These calculated values have been blurred a little, so none is exact.

With the approximate DFT-r2SCAN functional, the upper bound on the migration barrier (in all three dimensions) for diffusion of interstitial palladium in ordered zinc-blende GaInAs2 (q=0) works out to about 0.4 eV.
Estimated unrelaxed work of separation for crystalline Au3Mo/amorphous HfO2, with 2 interfacial O atoms per nm² (remark: a learned potential made the glass) (approximate DFT-r2SCAN): 1.8 J/m².
We consider the germanium-phosphorus pair (Ge_Si–P_Si) in quartz (SiO2) (P3221), for which the approximate DFT-HSE06 binding energy (positive if they attract) (between neutral defects) is about 0.9 eV.
For a system consisting of the tungsten-hydrogen pair (W_Hf–H_i) in monoclinic HfO2 (P21/c) (remark: some electrons of W_Hf–H_i(-3) may be the host's own; some electrons of W_Hf(-3) may be the host's own), the approximate DFT-HSE06 binding energy (positive if they attract) (Fermi level at the conduction band's bottom) is 0.08 eV.
Approximate DFT-r2SCAN migration barrier (along [0 0 1]) for diffusion of interstitial helium in WC-type TaN: 1.55 eV.
Turning to diffusion of gallium-site tin via gallium vacancies in GaAs (q=-2), the approximate DFT-HSE06 top of the highest hop in which the guest moves amounts to 1.82 eV.
As for the nitrogen-sulfur pair (N_C–S_C) in cubic C (Fd-3m), the binding energy (positive if they attract) (between neutral defects) with approximate DFT-HSE06 comes out at 2.26 eV.
Property: conduction offset (film less substrate); system: Si(111) on Li3P(0001); approximate r²SCAN+rVV10 with HSE06 band edges value: 0.38 eV.
Note that the approximate DFT-HSE06 binding energy (positive if they attract) (between neutral defects) for Ti on Al's site next to Zn on Al's site in alpha-Al2O3 (R-3c) is 3.68 eV.
According to approximate HSE06 + SOC, the hole barrier from the first layer into the second for the Si–Si1−xGex (x = 0.8125) heterointerface, (110) orientation, at the in-plane lattice constant of Si equals about -0.82 eV.
Going by approximate DFT-r2SCAN, the energy relative to the main interface site (in place of Si, in the sixth atomic layer of Si) for N in place of Ge or Si at the interface of Si0.5Ge0.5 on Si(001) (1.69×10¹⁴ per cm²) (remark: another sort of site lies lower; the alloy is an ordered stand-in) should be 0.19 eV.
For substitutional S on the P site at the In0.5Al0.5P/In0.5Ga0.5P(001) interface (impurity sheet density 1.55×10¹⁴ cm⁻²), the approximate DFT-r2SCAN segregation energy (from the interior of In0.5Al0.5P) is about -0.05 eV.
